Neural-network predictions for known or invented materials (not simulated directly).

Compound & Space group & Method & Magnetic moment [μB per atom] \\
\hline
potassium metathioborate & R-3m & ML-r2SCAN+rVV10 & 0.000 \\
Sc$_{2}$Zr$_{3}$SiPN & Cmcm & ML-r2SCAN meta-GGA & 0.001 \\
Tl$_{8}$Fe$_{3}$ & C2/c & ML-r2SCAN meta-GGA & 0.341 \\
Cr4Te3PH8S16 & P213 & ML-r2SCAN+rVV10 & 0.036 \\
Ge$_{3}$SiS$_{8}$ & P-4m2 & ML-r2SCAN+rVV10 & 0.000 \\
MnSnTaO6 & P42nm & ML-r2SCAN+U & 0.003 \\
MnZrAs & Pnma & ML-r2SCAN meta-GGA & 0.765 \\
TlPb2Se3 & Immm & ML-r2SCAN+rVV10 & 0.000 \\